Zn₂CaSiS₄ (I-42m) by ML-r²SCAN => largest electromechanical coupling k_t² 2.92 %
Mg₂Zn₃Ga₄Ge₇Pd (P-4m2) by ML-r²SCAN => ε_2^inter(1.25 eV) 28.6
In₃CrSr (P3m1) by ML-r²SCAN => atomisation energy per atom 2.77 eV per atom
Ni₂HfMo₃ (Fd-3m) by ML-r²SCAN => atomisation energy per atom 5.54 eV per atom
PtZn₃ (P6₃/mmc) by ML-r²SCAN => lightness in the CIE L*a*b* color space 82.9
Ni₄MgLu (F-43m) by ML-r²SCAN => Young's modulus 177 GPa
MoNbO₅ (Cm), at 300 K by ML-r2SCAN+U => median group velocity v_g of the heat carriers 3.13 km/s
AuCu in contact with Ge(100) by ML-r2SCAN with HSE06 band edges (remark: this method failed a lab check) => Schottky barrier height for holes 0.02 eV